ML-r2SCAN predicts that BaCu7Sn3Au3S13 (P-1) has a hole effective mass mh* of 1.67 mₑ. ML-r2SCAN predicts that the nitrogen–bromine anti-site defect pair in C14H12BrNO (P21) (charge: 0) has an energy cost of swapping two nearby atoms of 2.15 eV.